Estimates for ideal, clean interfaces

compound & theory & remark & result \\
\hline
YN(100) with a Pb(110) overlayer & ML-estimated r2SCAN+rVV10 & this method failed a lab check: work of separation & work of interfacial separation 0.8 J/m^2 \\
Co2FeAl(100) with a CuTe(001) overlayer & ML-estimated r2SCAN+rVV10 & - & work of interfacial separation 2 J/m^2 \\
TiSi2(111) [Fddd] with a MnAl(001) overlayer & ML-estimated r2SCAN+rVV10 & - & work of interfacial separation 3.3 J/m^2 \\
Pm-3m Ni3Ge(100) on Pm-3m Cu3Au(100) & ML-estimated r2SCAN+rVV10 & - & work of interfacial separation 4.3 J/m^2 \\
Ti(0001) bonded to N-terminated Ta2N(0001) & ML-estimated r2SCAN+rVV10 & this method has passed no lab check, and failed one on pairs that react & work of separation (WoS) 5.6 J/m^2 \\
RbI(110) with a PtS(101) overlayer & ML-estimated r2SCAN+rVV10 & - & work of interfacial separation 0.7 J/m^2 \\
Sn(101) with a Hf(0001) overlayer & ML-estimated r2SCAN+rVV10 & - & work of interfacial separation 3 J/m^2 \\
ZnRh2O4(100) with a NbO(100) overlayer & ML-estimated r2SCAN+rVV10 & this method failed a lab check: work of separation & work of interfacial separation 4.5 J/m^2 \\
AgAlSe2(101) with a Zr2Si(101) overlayer & ML-estimated r2SCAN+rVV10 & this method failed a lab check: work of separation & work of interfacial separation 2 J/m^2 \\
CdF2(110) with a CdCN2(11-20) overlayer & ML-estimated r2SCAN+rVV10 & - & work of interfacial separation 0.9 J/m^2 \\
hexagonal GaN(10-10) with a Cu2CdGeS4(110) overlayer & ML-estimated r2SCAN+rVV10 & - & work of interfacial separation 0.7 J/m^2 \\
hexagonal GaN(10-10) with a LaRu2(111) overlayer & ML-estimated r2SCAN+rVV10 & this method failed a lab check: work of separation & work of interfacial separation 2.3 J/m^2 \\